# A fitted model's guesses for materials that may not exist

[ML-r2SCAN with HSE06's shift] amorphous As15Si17Bi68 (remark: a learned potential made the glass; this method failed a lab check): predicted Tauc band gap = 0.71 eV
[ML-r2SCAN with HSE06's shift] amorphous Si28.8Zr7.5Ba3.2O30.3N30.3 (remark: a learned potential made the glass; this method failed a lab check): predicted Tauc band gap = 3.75 eV
[ML-r2SCAN with HSE06's shift] amorphous Si62B28Zn5Ta5 oxynitride with 40% N (remark: a learned potential made the glass; this method failed a lab check): predicted Tauc band gap = 4.40 eV
[ML-r2SCAN with HSE06's shift] amorphous nickel-selenium (35 at.% Ni and 65 at.% Se) (remark: a learned potential made the glass; this method failed a lab check): predicted Tauc band gap = 1.65 eV
[ML-r2SCAN with HSE06's shift] amorphous Co65Al25Ca10 oxide (remark: a learned potential made the glass; this method failed a lab check): predicted Tauc band gap = 3.87 eV
[ML-r2SCAN with HSE06's shift] amorphous Si58Ti22Al20 oxynitride with 50% N (remark: a learned potential made the glass; this method failed a lab check): predicted Tauc band gap = 3.48 eV
[ML-r2SCAN with HSE06's shift] amorphous aluminum-germanium-selenium (21 at.% Al, 42 at.% Ge and 37 at.% Se) (remark: a learned potential made the glass; this method failed a lab check): predicted Tauc band gap = 1.17 eV
[ML-r2SCAN with HSE06's shift] amorphous germanium-antimony-selenium (12 at.% Ge, 31 at.% Sb and 57 at.% Se) (remark: a learned potential made the glass; this method failed a lab check): predicted Tauc band gap = 1.25 eV
[ML-r2SCAN with HSE06's shift] amorphous Ca-Nb-Si-O (cation ratio Ca:Nb:Si = 68:19:13) (remark: a learned potential made the glass; this method failed a lab check): predicted Tauc band gap = 4.79 eV
[ML-r2SCAN with HSE06's shift] amorphous Si23.1B19.7O20.6N36.7 (remark: a learned potential made the glass; this method failed a lab check): predicted Tauc band gap = 4.66 eV
[ML-r2SCAN with HSE06's shift] amorphous tin-indium-silicon-tellurium (20 at.% Sn, 17 at.% In, 19 at.% Si and 44 at.% Te) (remark: a learned potential made the glass; this method failed a lab check): predicted Tauc band gap = 0.49 eV
[ML-r2SCAN with HSE06's shift] amorphous Sr-Al-O (cation ratio Sr:Al = 69:31) (remark: a learned potential made the glass; this method failed a lab check): predicted Tauc band gap = 4.41 eV
[ML-r2SCAN with HSE06's shift] amorphous Ge46Pb24Hf17Sn13 oxide (remark: a learned potential made the glass; this method failed a lab check): predicted Tauc band gap = 3.99 eV
[ML-r2SCAN with HSE06's shift] amorphous Si43Mg29Al28 oxide (remark: a learned potential made the glass; this method failed a lab check): predicted Tauc band gap = 5.94 eV
[ML-r2SCAN with HSE06's shift] amorphous Bi-doped SiO2 (12 cation % Bi) (remark: a learned potential made the glass; this method failed a lab check): predicted Tauc band gap = 5.36 eV
[ML-r2SCAN with HSE06's shift] amorphous Sr-La-O (cation ratio Sr:La = 53:47) (remark: a learned potential made the glass; this method failed a lab check): predicted Tauc band gap = 4.27 eV
[ML-r2SCAN with HSE06's shift] amorphous Ta-Mg-Hf-Zr-O (cation ratio Ta:Mg:Hf:Zr = 54:27:12:7) (remark: a learned potential made the glass; this method failed a lab check): predicted Tauc band gap = 4.88 eV
[ML-r2SCAN with HSE06's shift] amorphous Bi81Te19 oxide (remark: a learned potential made the glass; this method failed a lab check): predicted Tauc band gap = 3.18 eV
[ML-r2SCAN with HSE06's shift] amorphous Al82Zr18 oxynitride with 18% N (remark: a learned potential made the glass; this method failed a lab check): predicted Tauc band gap = 4.46 eV
[ML-r2SCAN with HSE06's shift] amorphous Si24.3Sc11.3La6.3O23.8N34.2 (remark: a learned potential made the glass; this method failed a lab check): predicted Tauc band gap = 4.12 eV
[ML-r2SCAN with HSE06's shift] amorphous germanium-antimony-tellurium-selenium (37 at.% Ge, 18 at.% Sb, 22 at.% Te and 23 at.% Se) (remark: a learned potential made the glass; this method failed a lab check): predicted Tauc band gap = 0.51 eV
[ML-r2SCAN with HSE06's shift] amorphous germanium-silicon-selenium (11 at.% Ge, 32 at.% Si and 57 at.% Se) (remark: a learned potential made the glass; this method failed a lab check): predicted Tauc band gap = 1.93 eV
[ML-r2SCAN with HSE06's shift] amorphous Si-La-P-O (cation ratio Si:La:P = 48:30:22) (remark: a learned potential made the glass; this method failed a lab check): predicted Tauc band gap = 6.72 eV
[ML-r2SCAN with HSE06's shift] amorphous germanium-tellurium-selenium (32 at.% Ge, 15 at.% Te and 53 at.% Se) (remark: a learned potential made the glass; this method failed a lab check): predicted Tauc band gap = 1.18 eV
[ML-r2SCAN with HSE06's shift] amorphous Si34Ca2.2O51.1N12.8 (remark: a learned potential made the glass; this method failed a lab check): predicted Tauc band gap = 5.80 eV
[ML-r2SCAN with HSE06's shift] amorphous P/Nb-doped SrO (17 cation % P and 6 cation % Nb) (remark: a learned potential made the glass; this method failed a lab check): predicted Tauc band gap = 4.56 eV
[ML-r2SCAN with HSE06's shift] amorphous Sn32Zr28Si25S15 oxide (remark: a learned potential made the glass; this method failed a lab check): predicted Tauc band gap = 4.52 eV
[ML-r2SCAN with HSE06's shift] amorphous gallium-tellurium-sulfur (29 at.% Ga, 63 at.% Te and 8 at.% S) (remark: a learned potential made the glass; this method failed a lab check): predicted Tauc band gap = 0.75 eV
[ML-r2SCAN with HSE06's shift] amorphous B-Mg-P-Si-O (cation ratio B:Mg:P:Si = 31:29:21:19) (remark: a learned potential made the glass; this method failed a lab check): predicted Tauc band gap = 7.14 eV
[ML-r2SCAN with HSE06's shift] amorphous SiBLaON (31.4 at.% Si, 2.1 at.% B, 1.4 at.% La, 59.2 at.% O and 5.9 at.% N) (remark: a learned potential made the glass; this method failed a lab check): predicted Tauc band gap = 6.23 eV
[ML-r2SCAN with HSE06's shift] amorphous Ge31Se31Te38 (remark: a learned potential made the glass; this method failed a lab check): predicted Tauc band gap = 0.83 eV
[ML-r2SCAN with HSE06's shift] amorphous B-Al-Ba-O (cation ratio B:Al:Ba = 41:32:27) (remark: a learned potential made the glass; this method failed a lab check): predicted Tauc band gap = 6.07 eV